Surrogate-model predictions

P63/mmc V2AlC(0001) on Pbca HfO2(010)
functional: ML-predicted r2SCAN+rVV10
remark: this method failed a lab check: work of separation
separation work: 2.8 J m⁻²

orthorhombic Cu2SnTe3(101) on cubic TbMg(100)
functional: ML-predicted r2SCAN+rVV10
separation work: 2.2 J m⁻²

cubic ThN(111) on cubic Si(111)
functional: ML-predicted r2SCAN+rVV10
remark: this method failed a lab check: work of separation
separation work: 3.2 J m⁻²

cubic Fe(111) on rhombohedral Bi2Se3(0001)
functional: ML-predicted r2SCAN+rVV10
remark: this method failed a lab check: work of separation
separation work: 1.7 J m⁻²